junction between BaGe<sub>0.5</sub>Ti<sub>0.5</sub>O<sub>3</sub> and SrTi<sub>0.75</sub>Hf<sub>0.25</sub>O<sub>3</sub> (substrate: Ba<sub>0.5</sub>Sr<sub>0.5</sub>Sn<sub>0.5</sub>Ge<sub>0.5</sub>O<sub>3</sub>(001)) by an ML model of a dielectric-dependent hybrid + spin-orbit coupling (remark: this method failed a lab check) -> hole barrier from the first layer into the second 0.1 eV
junction between Na<sub>0.5</sub>K<sub>0.5</sub>NbO<sub>3</sub> and KSb<sub>0.5</sub>Ta<sub>0.5</sub>O<sub>3</sub> (substrate: NaTa<sub>0.75</sub>Nb<sub>0.25</sub>O<sub>3</sub>(001)) by an ML model of a dielectric-dependent hybrid + spin-orbit coupling (remark: this method failed a lab check) -> hole barrier from the first layer into the second 0.6 eV
junction between β-Al<sub>0.75</sub>In<sub>0.5</sub>Ga<sub>0.75</sub>O<sub>3</sub> and β-Ga<sub>1.5</sub>Al<sub>0.5</sub>O<sub>3</sub> (substrate: β-Al<sub>1.5</sub>Ga<sub>0.5</sub>O<sub>3</sub>(−201)) by an ML model of a dielectric-dependent hybrid + spin-orbit coupling (remark: this method failed a lab check) -> hole barrier from the first layer into the second 0.4 eV
junction between CaGe<sub>0.5</sub>Sn<sub>0.5</sub>O<sub>3</sub> and KNbO<sub>3</sub> (substrate: BaTiO<sub>3</sub>(001)) by an ML model of a dielectric-dependent hybrid + spin-orbit coupling (remark: this method failed a lab check) -> hole barrier from the first layer into the second -0.5 eV
junction between CaZrO<sub>3</sub> and Sr<sub>0.5</sub>Ba<sub>0.5</sub>TiO<sub>3</sub> (substrate: SrZrO<sub>3</sub>(001)) by an ML model of a dielectric-dependent hybrid + spin-orbit coupling (remark: this method failed a lab check) -> hole barrier from the first layer into the second -0.9 eV
β-AlGaO3/β-Al0.75In0.25GaO3 on β-Al0.25Ga1.75O3(010) by an ML model of a dielectric-dependent hybrid + spin-orbit coupling (remark: this method failed a lab check) -> hole barrier from the first layer into the second 0.0 eV
junction between SrHfO<sub>3</sub> and Ag<sub>0.5</sub>Na<sub>0.5</sub>SbO<sub>3</sub> (substrate: NdScO<sub>3</sub>(001)) by an ML model of a dielectric-dependent hybrid + spin-orbit coupling (remark: this method failed a lab check) -> hole barrier from the first layer into the second -1.1 eV
junction between β-Ga<sub>1.25</sub>Al<sub>0.75</sub>O<sub>3</sub> and β-Al<sub>0.25</sub>In<sub>0.5</sub>Ga<sub>1.25</sub>O<sub>3</sub> (substrate: β-Al<sub>1.5</sub>Ga<sub>0.5</sub>O<sub>3</sub>(001)) by an ML model of a dielectric-dependent hybrid + spin-orbit coupling (remark: this method failed a lab check) -> hole barrier from the first layer into the second -0.4 eV